Estimates for ideal, clean interfaces

Ti2GaN (0001) [P6_3/mmc]/calcium (100) [Fm-3m] junction
functional: surrogate r²SCAN+rVV10
work of separation W_sep: 2.16 J m-2

Ag(001) on HfSi(210) (FeB structure)
functional: surrogate r²SCAN+rVV10
remark: this method has passed no lab check, and failed one on pairs that react
work of separation W_sep: 2.22 J m-2

Pb2OClF (010) [Cmme]/strontium titanate (110) [Pm-3m] junction
functional: surrogate r²SCAN+rVV10
work of separation W_sep: 0.68 J m-2

film of sodium (110) on α-cristobalite-type silica (111)
functional: surrogate r²SCAN+rVV10
remark: this method failed a lab check: a work of adhesion's change between two substrates
work of separation W_sep: 1.14 J m-2